Surrogate-model predictions

When P63/mmc Zr2InN(0001) on Pm-3m FeNi3(111) is calculated with ML-estimated r2SCAN+rVV10, the ideal work of separation is 4.81 J m-2.
We ran ML-estimated r2SCAN+rVV10 on a Pmmn Cu3Sn (001)/R-3m GeSb2Te4 (0001) junction (remark: this method failed a lab check: work of separation) and found that its ideal work of separation is 0.46 J m-2.
When a P63/mmc Ti3SiC2 (0001)/P63/mcm Ta5N6 (0001) junction is calculated with ML-estimated r2SCAN+rVV10, the ideal work of separation is 3.26 J m-2.
We ran ML-estimated r2SCAN+rVV10 on an Ama2 Sr2GeSe4 (010)/I41/amd TiO2 (101) junction and found that its ideal work of separation is 0.65 J m-2.